ML-r2SCAN+rVV10 predicts that amorphous Y2O3–ZrO2–HfO2–SiO2 (22.7 mol% Y2O3, 39.3 mol% ZrO2, 28.2 mol% HfO2, 9.8 mol% SiO2) (remark: a learned potential made the glass) has a tensile modulus of 126 GPa.
ML-r2SCAN+rVV10 gives amorphous Ti38Ta34Al28 oxide (remark: a learned potential made the glass) a mass density of 5.38 g/cm3.
ML-r2SCAN+rVV10 predicts that TbNiSb(110) deposited on Ca3WO6(001) (remark: this method failed a lab check) has a work of separation of 1.47 J m-2.
ML-r²SCAN gives amorphous W53N47 (2.618 g/cc) (remark: a learned potential made the glass) a static dielectric constant of 16.6.
ML-r2SCAN+rVV10 with HSE06 band edges gives the As(01-12)–ML GeSe interface (remark: this method failed a lab check) an n-type Schottky barrier height of 1.17 eV.
ML-r2SCAN+rVV10 with HSE06 band edges predicts that a Na2Se(111)/RbAlF4(001) heterostructure, coincidence cell 2 has a valence band step from RbAlF4 to Na2Se of 4.65 eV.
ML-HSE06, on the structure from r2SCAN gives VAsO4 [Pnna] an ion-clamped dielectric constant of 5.29.
ML-r²SCAN predicts that Ba2AgAl3 [Amm2] has a rigidity modulus of 19.1 GPa.
ML-HSE gives Bi1 Cl6 Rb2 Tl1 [R3] a predicted band gap Eg of 3.58 eV.
ML-r2SCAN+rVV10 gives Ti(0001) bonded to MgTiO3(10−14) (ilmenite type) (remark: this method failed a lab check) a work of separation of 2.70 J m-2.
ML-HSE gives Ca1 F9 K3 Mg2 [P-3m1] an ion-clamped dielectric constant of 1.98.
ML-r2SCAN+rVV10 predicts that LaErS3 [P21/m] has a CBM effective mass of 0.49 m₀.
ML-r2SCAN+rVV10 gives amorphous Te58P28S14 (remark: a learned potential made the glass) a tensile modulus of 18.7 GPa.
ML-r²SCAN predicts that C3 Ga4 [R-3m] has a ΔEf of 0.21 eV atom⁻¹.
ML-HSE predicts that C4H11N9O8 [P-1] has a predicted band gap Eg of 3.16 eV.
ML-r²SCAN predicts that yttrium carbodiimide (Y2(CN2)3) [R-3c] (remark: without LO-TO splitting) has a highest-frequency Γ mode without LO–TO splitting of 2216 cm-1.
ML-r²SCAN gives Ge2 Mg1 Ni1 Pt2 Rh2 [P4mm] a ħω_p of 3.47 eV.
ML-r2SCAN+rVV10 predicts that PtTe(0001) deposited on Cu(100) (remark: this method failed a lab check) has a work of separation of 1.54 J m-2.
ML-r2SCAN with HSE06's shift gives amorphous WO3–In2O3–SnO2–ZnO (52.1 mol% WO3, 21.2 mol% In2O3, 18.2 mol% SnO2, 8.5 mol% ZnO) (remark: a learned potential made the glass; this method failed a lab check) a predicted optical band gap (Tauc) of 3.86 eV.
ML-r2SCAN with HSE06 band edges gives the point defect Pm_Cu in Al2 Cu2 S3 Se1 [C2] (remark: further charges may be stable; 4f levels left out) a trap level Et − Ev (0/-1) of 2.58 eV.
ML-r2SCAN+rVV10 with HSE06 band edges gives Ru(0001) on AlPO4(10−12) (berlinite structure) an n-type Schottky barrier height of 2.88 eV.
ML-r2SCAN with HSE06 band edges gives the point defect Al_Si in Ba5 N6 Si2 [P212121] (remark: further charges may be stable) a trap level Et − Ev (0/-1) of 0.63 eV.
an ML model of a dielectric-dependent hybrid with spin–orbit coupling gives a BaTiO3/La0.5Bi0.5AlO3 heterostructure, (001) orientation, at the in-plane lattice constant of CaTiO3 (remark: this method failed a lab check) a valence band step from La0.5Bi0.5AlO3 to BaTiO3 of -0.04 eV.
ML-r²SCAN gives amorphous MgO–SiO2–Al2O3–Ta2O5 (50 mol% MgO, 28 mol% SiO2, 12.8 mol% Al2O3, 9.1 mol% Ta2O5) (remark: a learned potential made the glass) a predicted gap with tail states of 4.13 eV.